# Approximate values from a learned model (not calculations)

Q: What does ML-DFT-r2SCAN give for BaPd5Sb2 in Immm?
A: The estimated energy gap is 0.0 eV.

Q: What does ML-r²SCAN with HSE06 band edges give for interstitial N in GaAl7N8 in Cm (remark: further charges may be stable)?
A: The acceptor level (-1/0) above E_v is 2.9 eV.

Q: What does ML-RPBE give for Sb4B (021) in C2/c?
A: The WF is 4.3 eV.

Q: What does ML-r²SCAN+rVV10 give for BeTh3N4 in Pm?
A: The K_0 is 173 GPa.

Q: What does ML-DFT-r2SCAN give for Nb2Ni9Al in P4/mmm?
A: The K_0 is 222 GPa.

Q: What does ML-DFT-r2SCAN give for Sc10Ga3Ge3 in P-62m?
A: The estimated energy gap is 0.0 eV.

Q: What does ML-r²SCAN+rVV10 give for the (001) surface of BaAu2Te2 in Fmmm?
A: The ionization potential is 4.6 eV.

Task: estimate the ML-DFT-r2SCAN result for AgNi2AlO6 in C2/m (remark: without LO-TO splitting).
Answer: highest-frequency Γ mode without LO–TO splitting 696 1/cm

Q: What does ML-DFT-r2SCAN give for AgAu5Al4 in Immm?
A: The K_0 is 121 GPa.

Task: estimate the ML-r²SCAN+rVV10 result for NiAl(110) on K3Bi(10-10) (remark: this method failed a lab check).
Answer: interface separation energy 0.7 J/m²

Task: estimate the ML-DFT-r2SCAN result for a Pb/GaAs(001) Schottky junction.
Answer: interfacial energy σ 0.6 J/m²

Q: What does ML-RPBE give for UPt5Zn2 (001) in P4/mmm?
A: The hydrogen adsorption energy calculated with the RPBE functional is -0.1 eV.

Q: What does ML-DFT-r2SCAN give for a CrB/ZnTe(001) Schottky junction?
A: The interfacial energy σ is 2.4 J/m².

Q: What does ML-DD-RSH-CAM give for Si on the Al site in GaAlSb2 in P-4m2 (remark: further charges may be stable)?
A: The donor level (0/+1) above E_v is 1.2 eV.

Task: estimate the ML-r²SCAN+U result for Sr2NiTiO6 in P21/c.
Answer: K_0 173 GPa

Task: estimate the ML-r²SCAN+rVV10 result for a Sb(0001) contact to 1L-PdS2.
Answer: unrelaxed separation energy per unit area 0.3 J/m²

Task: estimate the ML-DFT-HSE06 result for BaHfN2 in P-3m1.
Answer: estimated energy gap 1.0 eV

Task: estimate the ML-DFT-r2SCAN result for rubidium phosphate in Pnma.
Answer: static dielectric constant κ 7

Q: What does ML-r²SCAN+rVV10 give for amorphous tin magnesium oxide (Mg/(Sn+Mg) = 0.49) (remark: a learned potential made the glass)?
A: The density is 5.3 g/cm^3.

Q: What does ML-r²SCAN+rVV10 with HSE06 band edges give for an Ag(100) contact to 1L-PbI2 (remark: this method failed a lab check)?
A: The E_c − E_F at the interface is -0.2 eV.

Q: What does ML-DFT-r2SCAN give for Sr2MgRh4Sn3 in P-4m2?
A: The modulus of rigidity is 30 GPa.

Task: estimate the ML-DFT-r2SCAN result for a solid solution of cadmium in aluminum at a temperature of 550 K.
Answer: Gibbs free energy of grain boundary segregation -0.4 eV

Task: estimate the ML-r²SCAN+rVV10 result for Ta5B6 in Cmmm.
Answer: modulus of rigidity 235 GPa

Task: estimate the ML-r²SCAN+rVV10 result for Ag4Si5 in I-42m.
Answer: modulus of rigidity 32 GPa

Q: What does ML-DFT-r2SCAN give for Nb4AgGaC2 in P-6m2?
A: The electron-phonon resistivity at 300 K is 35 uOhm cm.

Q: What does ML-DFT-r2SCAN give for the crystalline Ti3Al–amorphous ZrO2 interface (remark: a learned potential made the glass)?
A: The unrelaxed interfacial separation energy per unit area is 4.5 J/m².

Q: What does ML-r²SCAN+rVV10 with HSE06 band edges give for La2Zr2O7(110) covered by AuSn(10-11) (remark: this method failed a lab check)?
A: The E_c − E_F at the interface is 2.1 eV.

Q: What does ML-r²SCAN+U give for Ag2CuMnF8 in P-3m1?
A: The formation energy is -1.9 eV/atom.

Task: estimate the ML-r²SCAN+U result for MnIr2O4 (110) in Fd-3m (from the bulk band edges).
Answer: ionization potential 5.1 eV

Task: estimate the ML-r²SCAN+rVV10 with HSE06 band edges result for ZnAl2O4(110) covered by ScAs(100) (remark: this method failed a lab check).
Answer: E_c − E_F at the interface 2.3 eV

Task: estimate the ML-DFT-r2SCAN result for OSr2La in F-43m.
Answer: bare plasma frequency ω_pl 2.2 eV

Q: What does ML-r²SCAN with HSE06's shift give for amorphous H73B15Ca12 oxide (remark: a learned potential made the glass; this method failed a lab check)?
A: The estimated Tauc gap is 6.5 eV.